formula, symmetry, case, functional, remark, result
SrGe on AlGaN2(000-1), -, -, ML-DFT-r2SCAN, -, interfacial energy σ 1.41 J/m²
Na₂Te(111) on a MgF₂(101) substrate, -, -, ML-r²SCAN+rVV10 with HSE06 band edges, -, valence band offset (Na₂Te relative to MgF₂) 5.55 eV
SnTe(100) on a PtP₂(100) substrate, -, -, ML-r²SCAN+rVV10 with HSE06 band edges, -, valence band offset (SnTe relative to PtP₂) 0.87 eV
amorphous Fe₀.₆₂B₀.₃₁Ge₀.₀₇, -, -, ML-DFT-r2SCAN, a learned potential made the glass; the modulus is about 15% above a fully relaxed glass's, tensile modulus 191 GPa
hafnium gallium germanide (Hf₂GaGe), Pmma, (1 1 1) surface plane, ML-DFT-r2SCAN, -, WF 4.30 eV
GaN with a Zr₀.₁Hf₀.₉O₂ overlayer, -, -, ML-r²SCAN with hybrid band edges, a learned potential made the glass; this method failed a lab check, conduction band offset (Hf₀.₉Zr₀.₁O₂ relative to GaN) 1.81 eV
Zn₂Sr(BO₃)₂, R3̄m, temperature: 300 K, ML-DFT-r2SCAN, -, isotopically pure lattice thermal conductivity 3.19 W/(m·K)
magnesium vanadium oxide (MgVO₃), Pnma, -, "ML-r²SCAN+U, with HSE06's ε∞", -, static relative permittivity 51.2
CrPd₄Au₃ intermetallic, Pmma, "neutral Au vacancy defect, in the gold-rich limit", ML-DFT-r2SCAN, -, ΔE_f 1.14 eV
"Cd₀.₅Zn₀.₅Se/InP heterojunction, coherently strained to (001)-oriented InP", -, -, ML-HSE06 + spin-orbit coupling, this method failed a lab check, valence band offset (Zn₀.₅Cd₀.₅Se relative to InP) -0.36 eV
Cu3Au-type PtCu₃, -, (1 1 1) surface plane, ML-RPBE, -, energy of adsorption of CO (GGA-RPBE) -1.26 eV
K3TaSe2O2, I-43m, "K and Ta on each other's sites, charge: 0", ML-DFT-r2SCAN, -, site-exchange energy for two neighboring atoms 4.95 eV